1. Ta3Co4Ni3Pt4 [I-4m2, tetragonal]: ML-r2SCAN meta-GGA bulk modulus 239 GPa
2. Cs2NaMnO4 [P2_1/m, monoclinic]: ML-r²SCAN+U shear modulus 15.0 GPa
3. Ca2MgC4 [Ibam, orthorhombic]: ML-r2SCAN meta-GGA hole mass 0.87 m_e
4. RbSrDy3Al6P3Br21 [P1, triclinic]: ML-r²SCAN+rVV10 electron effective mass 4.1 electron masses
5. Y2Ge2O7 [P2_1, monoclinic]: ML-r2SCAN meta-GGA static dielectric constant 11.2
6. CaCd2P2(0001) covered by SiC(110) (F-43m): ML-r²SCAN+rVV10 with HSE06 band edges valence offset (film less substrate) -0.78 eV
7. Fd-3m LaPt2(100) on F-43m BN(100), fit 2: ML-r²SCAN+rVV10 with HSE06 band edges (remark: this method failed a lab check) electron barrier 3.42 eV
8. Ba0.5Pb0.5SnO3/KTaO3 heterojunction grown on SrTiO3(001): an ML model of a dielectric-dependent hybrid with spin–orbit coupling (remark: this method failed a lab check) electron barrier from the first layer into the second 0.14 eV
9. SrNpO3 [Imma, orthorhombic]: ML-r2SCAN meta-GGA hole mass 7.1 m_e
10. NaCu7Ga8O16 [C2/m, monoclinic], (120) facet: ML-r2SCAN meta-GGA ionization energy 4.67 eV
11. Na2Ge2O3 [P4_32_12, tetragonal]: ML-r²SCAN+U bulk modulus 43.1 GPa
12. Fm-3m BaSe(100) on I4/mmm K2HgO2(001): ML-r²SCAN+rVV10 with HSE06 band edges valence offset (film less substrate) 1.44 eV
13. monolayer ZrS2 on Nb(110): ML-r²SCAN+rVV10 unrelaxed work of separation 2.94 J/m²
14. bilayer Zr2Te3: ML-r²SCAN+rVV10 (remark: this method failed a lab check) work of separation 0.364 J/m²
15. Rb2Sr6Sb5HO [I4/mcm, tetragonal]: ML-r²SCAN+rVV10 shear modulus 19.6 GPa
16. AgInSnS4 [P21/c]: ML-r2SCAN meta-GGA electron effective mass 0.217 electron masses
17. InGaAs (43.75% In)/CdMgS (68.75% Cd) heterojunction grown on GaAs(001): ML-HSE06 with spin–orbit coupling (remark: this method failed a lab check) hole barrier from the first layer into the second 1.79 eV
18. bcc Nb, isolated Li solute atom: ML-r2SCAN meta-GGA heat of solution from its element 0.85 eV
19. CaAu2Ge [Pnma]: ML-r2SCAN meta-GGA phonon-limited resistivity at 300 K 57 μΩ cm
20. AlGaAs (43.75% Al)/ZnS0.6875Se0.0625Te0.25 heterojunction grown on GaAs(001): ML-HSE06 with spin–orbit coupling (remark: this method failed a lab check) electron barrier from the first layer into the second -0.26 eV
21. Ni3CoO4 [Pm-3m, cubic], at T = 300 K: ML-r²SCAN+U isotopically pure lattice thermal conductivity 42 W/(m K)
22. KNaP3 [Fmmm], (131) surface: an ML model of the study of adsorption in HSE06+D4 (starting from r²SCAN+rVV10's structures) adsorption energy of O by HSE06+D4 -0.07 eV
23. crystalline W3Ni gate on SiO2: ML-r2SCAN meta-GGA (remark: a learned potential made the glass) unrelaxed work of separation 1.73 J/m²
24. Rh5Ni3Sn2 [R-3m, rhombohedral], (0001) facet: ML-r2SCAN meta-GGA work function 4.50 eV
25. Mg2ZnS3 [Cc], Fe on Mg's site: ML-r²SCAN with HSE06 band edges (remark: further charges may be stable) transition level above valence band (0/-1) 3.75 eV
26. double-layer Sb2Te2O: ML-r²SCAN+rVV10 (remark: this method failed a lab check) work of separation 0.322 J/m²
27. ErNi8B4Rh5 [I4/mmm, tetragonal]: ML-r2SCAN meta-GGA bulk modulus 227 GPa
28. β-Al0.5In0.5GaO3/β-(Al0.125Ga0.875)2O3 heterojunction grown on β-Al2O3(010): an ML model of a dielectric-dependent hybrid with spin–orbit coupling (remark: this method failed a lab check) electron barrier from the first layer into the second 0.49 eV
29. Aea2 Si2CN4(100) on P6322 SrTa4O11(11-20): ML-r²SCAN+rVV10 with HSE06 band edges valence offset (film less substrate) 1.05 eV
30. amorphous Hf0.8Zr0.12Al0.08Ox: ML-r2SCAN meta-GGA (remark: a learned potential made the glass) static dielectric constant 19.1
31. FeSiNiGe [Cm, monoclinic]: ML-r2SCAN meta-GGA bulk modulus 159 GPa
32. NaEuMnH6 [F-43m]: ML-HSE06 hybrid DFT predicted band gap 1.57 eV